A fitted model's guesses for real and hypothetical materials (not simulated directly).

When a hydrogen interstitial defect in MgSc₂HfTe₆ (space group C2/m, monoclinic) is calculated with ML-r2SCAN+rVV10 with HSE06 band edges (remark: further charges may be stable), the (0/-1) level relative to the valence band maximum is 0.60 eV.

When Fe₃Ca/amorphous SiO₂ is calculated with ML-r2SCAN (remark: a learned potential made the glass; this method failed a lab check), the WF_eff is 3.07 eV.

We ran ML-r2SCAN+rVV10 on P63/mmc Pm(0001) on Im-3m W(111), fit 2 (remark: this method failed a lab check) and found that its interface separation energy is 3.55 J/m2.

We ran ML-r2SCAN on Os₃Sr/amorphous HfSiO₄, with 2 O/nm² at the interface (remark: a learned potential made the glass) and found that its W_sep (unrelaxed) is 1.76 J/m2.

When a nickel-on-tin antisite in SnNi₂O₄ (space group I4/mmm, tetragonal) is calculated with ML-r2SCAN with HSE06 band edges (remark: further charges may be stable), the (0/-1) level relative to the valence band maximum is 1.14 eV.

When the (211) Zn₈Sn surface (space group I4/mmm, tetragonal) is calculated with ML-r2SCAN, the vacuum work function is 4.22 eV.

When RhPt₂Zn (space group P4/mmm, tetragonal) is calculated with ML-r2SCAN, quasi-harmonic to first order, the average linear CTE at 300 K (r2SCAN) is 10.8 ppm/K.

When the ZrSiSe/ML BiOCl contact is calculated with ML-r2SCAN+rVV10, the Wad (unrelaxed) is 0.22 J/m2.

We ran an ML model of the study of adsorption in HSE06+D4 (starting from r2SCAN's structures) on the (0001) Mg₃Nb₆O₁₁ surface (space group P-3m1, trigonal) and found that its adsorption energy of hydrogen from HSE06 with the D4 dispersion correction is -0.91 eV.

We ran ML-r2SCAN on Gd(CN₂)F (space group Cmcm, orthorhombic) and found that its estimated bandgap energy is 2.99 eV.

When TaSb₂(001) covered by Hf₃Te₂(001) is calculated with ML-r2SCAN+rVV10 (remark: this method failed a lab check), the interface separation energy is 1.14 J/m2.

We ran ML-r2SCAN+rVV10 on 2L-NbMoSe₄ (remark: this method failed a lab check) and found that its separation work is 0.373 J/m2.

We ran ML-r2SCAN+rVV10 on non-crystalline (ZrO₂)₀.₅₃(TiO₂)₀.₂₉(SiO₂)₀.₁₈ (remark: a learned potential made the glass) and found that its Young's modulus of elasticity is 118 GPa.

We ran ML-HSE06 on K₆MgCl₈ (space group Cmce, orthorhombic) and found that its estimated bandgap energy is 6.29 eV.

We ran ML-r2SCAN+rVV10 on non-crystalline (ZnO)₀.₆₃(SiO₂)₀.₃₇ (remark: a learned potential made the glass) and found that its per-atom formation energy is -2.22 eV atom⁻¹.

When RbDyO₂(0001) with a ScPd₃(100) overlayer is calculated with ML-r2SCAN+rVV10 with HSE06 band edges (remark: this method failed a lab check; 4f levels left out), the Schottky barrier to the conduction band is 4.39 eV.